Approximate values: calculated results with some random noise added.

Going by approximate r²SCAN+rVV10 with HSE06 band edges, the valence band discontinuity ΔE_v (positive if higher in Sc2S3) for Sc2S3 (001) [Fddd]/ZnAl2S4 (110) [Fd-3m] should be 0.79 eV.
If approximate DFT-r2SCAN is used for the complex formed by an Al vacancy and C replacing Al in α-Al2O3, the resulting (3+/2+) CTL above the VBM is about -1.27 eV.
For a VSb2/AlN (000-1) Schottky junction (remark: this method failed its lab check), the approximate r²SCAN with HSE06 band edges n-type SBH is 3.17 eV.
The predicted segregation energy E_seg from the Si0.75Ge0.25 interior for H as an interstitial at the interface of Si0.75Ge0.25 on Si(110) (1.19×10¹⁴ per cm²) (remark: the alloy is an ordered stand-in), using approximate DFT-r2SCAN, is 0.00 eV.
The ideal work of separation with unrelaxed surfaces that approximate DFT-r2SCAN assigns to crystalline W/a-ZrO2 (remark: a learned potential made the glass) is 2.9 J/m^2.
For NiGe (101) [Pnma] on CaF2 (111) [Fm-3m] (remark: this method failed a lab check: work of separation), the work of separation W_sep expected from approximate r²SCAN+rVV10 is 0.3 J/m^2.
The entry for the complex formed by Sc replacing Ga and C replacing N in wurtzite GaN (No. 186) records the approximate DFT-HSE06 (3+/0) CTL above the VBM as 0.4 eV.
Our approximate DFT-HSE06 estimate of the (3-/6-) CTL below the CBM for the complex formed by Si replacing Hf and N replacing O in polar orthorhombic HfO2 (No. 29) (remark: some electrons of N_O–Si_Hf(-3) may be the host's own; N_O–Si_Hf(-6) may not be converged; some electrons of N_O–Si_Hf(-6) may be the host's own) is about 0.4 eV.
The work of separation without relaxation for ML InSe in contact with RuO2 (110), according to approximate r²SCAN+rVV10, is about 0.07 J/m^2.
Here the ΔE_seg (bulk Ge → interface) for substitutional Si on the Ge site at the GaAs/Ge(001) interface (areal density 1.55 × 10¹⁴ cm⁻²) is given by approximate DFT-r2SCAN as -0.08 eV.
Result for F on O's site next to Hf on Si's site in α-quartz SiO2 (P3221), approximate PBE0 level, pairing energy for (F_O-Hf_Si)[-] formed from F_O[-] + Hf_Si[0] (energy cost of separating the pair): about 1.02 eV.
Within the approximate r²SCAN+rVV10 with HSE06 band edges approximation, the conduction band discontinuity ΔE_c (positive if higher in antimonene) for a bilayer with antimonene on top of ZrNBr takes the value about 1.0 eV.
